Estimates from a network trained on simulations for real and hypothetical materials.

formula & theory & contact potential difference [eV] \\
\hline
P63/mcm Y5Si3(10-10) on Pm-3m Ti3AlC(100) & ML-r²SCAN+rVV10 & -1.16 \\
Hf2Ge (211)/zirconium (10-11) interface & ML-r²SCAN+rVV10 & 0.43 \\
Pmmn Ag3Sn(001) on P42/mnm TaO2(100) & ML-r²SCAN+rVV10 & -0.13 \\
I4/mcm Fe2B(001) on I4/mcm CuAl2(101), fit 2 & ML-r²SCAN+rVV10 & 0.74 \\
tetragonal molybdenum dioxide (100)/pentavanadium trisilicide (101) interface & ML-r²SCAN+rVV10 & 2.06 \\
indium (101)/titanium trialuminide (112) interface & ML-r²SCAN+rVV10 & -0.24 \\
V2B3 (111)/nickel arsenide (10-10) interface & ML-r²SCAN+rVV10 & -0.25 \\
potassium (110)/AlTi4N3 (0001) interface & ML-r²SCAN+rVV10 & -2.52 \\
thorium monoselenide (100)/AuSn4 (010) interface & ML-r²SCAN+rVV10 & -1.70 \\
HoMg (110)/cubic lanthanum (111) interface & ML-r²SCAN+rVV10 & 0.41 \\
arsenic (0001)/nickel subsulfide (10-11) interface, coincidence cell 2 & ML-r²SCAN+rVV10 & -0.27 \\
Fd-3m ScNi2(100) on Fm-3m Cu(100), fit 3 & ML-r²SCAN+rVV10 & -0.28 \\
I4/mcm CuAl2(110) on Pm-3n Cr3Si(100) & ML-r²SCAN+rVV10 & 0.32 \\
P63/mmc Ru2B3(10-10) on Pm-3m LuPd(110) & ML-r²SCAN+rVV10 & 1.67 \\
zirconium nitride (100)/PtSn (10-10) interface & ML-r²SCAN+rVV10 & -2.35 \\
bcc tungsten (100)/TaMoN (001) interface & ML-r²SCAN+rVV10 & 1.65 \\